Estimated by a model fitted to DFT

| Formula | Method | Remark | Work of separation [J/m²] |
|---|---|---|---|
| hexagonal Be(0001) grown on cubic InSb(111)A | ML-r2SCAN+rVV10 | this method failed a lab check: work of separation | 0.95 |
| cubic Pd(111) grown on rhombohedral CuInO2(11-20) | ML-r2SCAN+rVV10 | this method failed a lab check: work of separation | 1.92 |